Surrogate-model predictions for real and hypothetical materials (not first-principles results).

ML-r2SCAN predicts that Zr3Bi2P2 (R-3m) has a rigidity modulus of 23.5 GPa.

ML-r2SCAN with hybrid band edges predicts that amorphous La0.8Y0.2O1.5 on SiGe3 (remark: a learned potential made the glass; this method failed a lab check) has a conduction band offset of La0.8Y0.2O1.5 with respect to SiGe3 of 2.43 eV.

ML-r2SCAN predicts that NaGa(CO3)2 (R-3) has a total (electronic + ionic) dielectric constant of 7.0.

ML-r2SCAN predicts that Sc4In5Al2 (C2/m) has a bare plasma frequency ωpl of 3.09 eV.

ML-r2SCAN+rVV10 on a learned potential's paths predicts that interstitial fluorine diffusion in plumbous fluoride (Pnma) (ion charge: -1, path: the easiest) has a migration energy of 0.13 eV.

ML-r2SCAN and r2SCAN+rVV10 gives Sn4SeTe3 (P-1) a total (electronic + ionic) dielectric constant of 61.4.

ML-rev-vdW-DF2 predicts that Cs7Sc2Ag2BI18 (I4/m) has a ΔHf of -1.14 eV atom⁻¹.

ML-r2SCAN predicts that the (1 1 0) Mg3Zn2 surface (P42/mnm) has a WF of 3.85 eV.

ML-r2SCAN+rVV10 predicts that SrHBr (101) covered by cubic GaN (100) (remark: this method failed a lab check) has a work of interfacial separation of 1.73 J/m².

an ML model of the study of adsorption in HSE06+D4 (starting from r2SCAN's structures) predicts that the (1 0 0) BePdVO4 surface (Pnma) has a HSE06+D4 adsorption energy of hydrogen of -1.06 eV.

ML-r2SCAN+rVV10 gives R-3m Sb2Te3(0001) on P63/mcm Ti5Si3(10-10), fit 2 (remark: this method failed a lab check) a work of interfacial separation of 2.34 J/m².

ML-r2SCAN+rVV10 gives melt-quenched amorphous silicon strontium oxynitride (Si0.62Sr0.38O0.513N0.738) (remark: a learned potential made the glass) a density of 3.61 g/cm3.

ML-r2SCAN+rVV10 with HSE06 band edges gives 1L MoS2 supported on NbSe2 (remark: this method failed a lab check) a barrier height ΦBn of 1.42 eV.

ML-r2SCAN predicts that melt-quenched amorphous Zn0.59In0.25Ge0.11Ga0.05O1.26 (remark: a learned potential made the glass) has a static dielectric constant of 13.2.

ML-r2SCAN+rVV10 predicts that Al3GaSiC4 (Pnna) has an estimated band gap of 1.69 eV.

ML-r2SCAN predicts that Sc2RhIrGa4 (Amm2) has an estimated band gap of 0.00 eV.

ML-r2SCAN+rVV10 gives Pd3Te4 (R-3m) a bare plasma frequency ωpl of 4.92 eV.

ML-r2SCAN+rVV10 predicts that the (1 1 -1) CsAuP2S7 surface (C2/c) has a surface energy per unit area of 0.19 J/m².

ML-r2SCAN gives CaLa3SnPd (P-3) an estimated band gap of 0.00 eV.

ML-r2SCAN+rVV10 predicts that barium aluminum pentafluoride (P-1) has a ΔHf of -3.92 eV atom⁻¹.

ML-r2SCAN with hybrid band edges predicts that an a-Al0.5Ti0.5O1.07N0.46 gate dielectric on Ge (remark: a learned potential made the glass; this method failed a lab check) has a conduction band offset of Al0.5Ti0.5O1.07N0.46 with respect to Ge of 1.20 eV.

ML-HSE06+SOC predicts that an In0.6875Al0.3125As/In0.9375Al0.0625P heterostructure grown on InP(001) (remark: this method failed a lab check) has a conduction band offset of In0.9375Al0.0625P with respect to In0.6875Al0.3125As of 0.12 eV.

ML-r2SCAN+rVV10 with HSE06 band edges predicts that 1L TiS3 supported on Mo (110) (remark: this method failed a lab check) has a barrier height ΦBn of -0.07 eV.

ML-HSE06 gives RaBi2S6 (P63/mcm) a ΔHf of -0.58 eV atom⁻¹.

ML-r2SCAN predicts that K2InCl5·H2O (Pnma) has an effective mass of electrons of 0.57 m0.

ML-r2SCAN+U predicts that the (10-14) surface of LuZnScS4 (R3m) has a surface energy per unit area of 0.68 J/m².

ML-r2SCAN predicts that Sr9Ag2Zn4O14 (C2/m) has a high-frequency dielectric constant ε∞ (r2SCAN) of 3.95.

ML-r2SCAN+rVV10 with HSE06 band edges gives 1L GaS supported on Zn (10-10) (remark: this method failed a lab check) a barrier height ΦBn of 0.74 eV.

ML-r2SCAN+rVV10 gives Cu (110) covered by WB (001) (remark: this method failed a lab check) a work of interfacial separation of 3.53 J/m².

ML-HSE06 predicts that interstitial H in CaMoO4 (I41/a) (remark: further charges may be stable) has a (+/0) donor level above the valence band of 3.69 eV.

ML-RPBE gives the (01-12) Mn5S2C3 surface (R-3m) a C adsorption energy (RPBE) of 2.82 eV.

ML-r2SCAN gives Mg5Nb15Cu3B11 (I4/mcm) a bare plasma frequency ωpl of 2.29 eV.